Y2Mo3O12 (C2/c) / ML-DFT-r2SCAN / predicted direct band gap: 3.63 eV